formula	functional	remark	work of separation W_sep [J/m2]
Li2S(111) on top of Y3Al5O12(110)	ML-r2SCAN+rVV10	this method failed a lab check	1.4
TiSi2(021) (Cmcm) on top of ZrGe2(010)	ML-r2SCAN+rVV10	this method failed a lab check	2.6
La2Hf2O7(110) on top of AlP(110)	ML-r2SCAN+rVV10	this method failed a lab check	1.1
P63cm YInO3(11-20) on Fd-3m LaNi2(111)	ML-r2SCAN+rVV10	this method failed a lab check	2.5
Fm-3m LaTe(100) on R-3m BaSiF6(11-20)	ML-r2SCAN+rVV10	this method failed a lab check	0.3
ZnO(10-10) on top of Sb2TeSe2(0001)	ML-r2SCAN+rVV10	this method failed a lab check	0.5
P42/n Zr3Si(100) on Pm-3m LaAlO3(110)	ML-r2SCAN+rVV10	this method failed a lab check	2.1
Ag2GeO3(010) on top of CuGaTe2(110)	ML-r2SCAN+rVV10	this method failed a lab check	1.2
hexagonal NbN(10-10) on top of CuAlTe2(110)	ML-r2SCAN+rVV10	this method failed a lab check	0.7
hexagonal Co(0001) on top of BaMg2P2(0001)	ML-r2SCAN+rVV10	this method failed a lab check	1.7
P63/mmc BN(0001) on P63/mcm Sc5Rh3C(0001)	ML-r2SCAN+rVV10	this method failed a lab check	0.6
Mg(0001) on top of PbSb2O6(10-12)	ML-r2SCAN+rVV10	this method failed a lab check	2.8
Pm-3m Ca3BiN(100) on Fm-3m TiC(100)	ML-r2SCAN+rVV10	this method failed a lab check	1.4
SrNb2O6(101) on top of KLaS2(0001)	ML-r2SCAN+rVV10	this method failed a lab check	0.5
P63mc AlN(0001)A on Pnma SrY2O4(001)	ML-r2SCAN+rVV10	this method failed a lab check	2.7
C2/m Ti8Se3(001) on Fd-3m Ca2Ta2O7(110)	ML-r2SCAN+rVV10	this method failed a lab check	1.6
CaMg2Sb2(0001) on top of tetragonal HfO2(101)	ML-r2SCAN+rVV10	this method failed a lab check	0.9
c-BN(110) on top of MgCO3(10-14)	ML-r2SCAN+rVV10	this method failed a lab check	0.7
Mo3B2(100) on top of Ba2ZnAs2(010)	ML-r2SCAN+rVV10	this method failed a lab check	1.7
MgAu(110) on top of Er(0001)	ML-r2SCAN+rVV10	this method failed a lab check	2.5
cubic ZnS(110) on top of Ba2SnO4(001)	ML-r2SCAN+rVV10	this method failed a lab check	0.6
NiSi3P4(102) on top of Bi4Ge3O12(110)	ML-r2SCAN+rVV10	this method failed a lab check	1.4
TaB2(10-11) on top of Be(0001)	ML-r2SCAN+rVV10	this method failed a lab check	2.7
Ir(111) on top of BaZnOS(110), lattice match 3	ML-r2SCAN+rVV10	this method failed a lab check	1.8
Ti3Al(0001) on top of MgO(100)	ML-r2SCAN+rVV10	this method failed a lab check	1.1
BaBr2(100) on top of CuGaS2(101)	ML-r2SCAN+rVV10	this method failed a lab check	0.5
ZnGeN2(100) on top of BaO(100), lattice match 2	ML-r2SCAN+rVV10	this method failed a lab check	1.6
hexagonal NbN(10-10) on top of CaSe(100)	ML-r2SCAN+rVV10	this method failed a lab check	0.5
monoclinic BiVO4(110) on top of Mg2Si(110), lattice match 2	ML-r2SCAN+rVV10	this method failed a lab check	1.4
BeO(11-20) on top of Gd3GaO6(110)	ML-r2SCAN+rVV10	this method failed a lab check	1.2
Al(111) on top of BaTe(100)	ML-r2SCAN+rVV10	this method failed a lab check	0.5
TaB2(10-12) on top of MnTiO3(0001)	ML-r2SCAN+rVV10	this method failed a lab check	2.2